formula  space group  method  bulk resistivity at room temperature [μΩ-cm]
platinum silicide (PtSi)  Cmcm  ML-PBEsol + SOC  28.1
NaC4  R-3m  ML-PBEsol  6.3